Values estimated by a neural network for known or invented materials (not first-principles results):

When rhombohedral Hf₃N₂ (R3̄c) is calculated with ML-r²SCAN (remark: without LO-TO splitting), the ω_max(Γ) is 558 cm-1.
When orthorhombic Na₂YH₉Rh₂ (P2₁2₁2₁) is calculated with ML-r²SCAN (remark: without LO-TO splitting), the ω_max(Γ) is 2112 cm-1.
When triclinic ordered Sr₁.₅Ca₁.₅SbP (P1̄) is calculated with ML-r2SCAN+rVV10 (remark: without LO-TO splitting), the ω_max(Γ) is 301 cm-1.
When orthorhombic Sc₃AlMoC₃ (Pmmm) is calculated with ML-r²SCAN (remark: without LO-TO splitting), the ω_max(Γ) is 732 cm-1.
When Ti4GeGa7 (I4/mmm) is calculated with ML-r²SCAN (remark: without LO-TO splitting), the ω_max(Γ) is 292 cm-1.
When orthorhombic Gd₃FeO₆ (Cmc2₁) is calculated with ML-r²SCAN (remark: without LO-TO splitting), the ω_max(Γ) is 647 cm-1.
We ran ML-r²SCAN on Sr3BiO5 (Pm) (remark: without LO-TO splitting) and found that its ω_max(Γ) is 560 cm-1.
We ran ML-r²SCAN on monoclinic Mg₄CN₄ (P2₁/c) (remark: without LO-TO splitting) and found that its ω_max(Γ) is 2055 cm-1.
When orthorhombic SrY₂O₄ (Pnma) is calculated with ML-r²SCAN (remark: without LO-TO splitting), the ω_max(Γ) is 622 cm-1.
When orthorhombic NaCl (Iba2) is calculated with ML-r2SCAN+rVV10 (remark: without LO-TO splitting), the ω_max(Γ) is 206 cm-1.
When TiTcO4 (Pbam) is calculated with ML-PBEsol+U (remark: without LO-TO splitting), the ω_max(Γ) is 783 cm-1.
When monoclinic BaAsS₂ (P2₁/c) is calculated with ML-r2SCAN+rVV10 (remark: without LO-TO splitting), the ω_max(Γ) is 380 cm-1.